Surrogate-model predictions

Calculations on interstitial Cu next to interstitial Cu in monoclinic HfO2 (P21/c) with ML-HSE06 yield an association energy (positive if bound) for neutral defects of 1.31 eV.